Estimated by a model fitted to DFT

We ran surrogate r2SCAN+rVV10 on Cu6Sn5(001) (C2/c) on GdGaO3(100) (Pnma) (remark: this method failed a lab check: work of separation) and found that its work of separation is 0.95 J/m².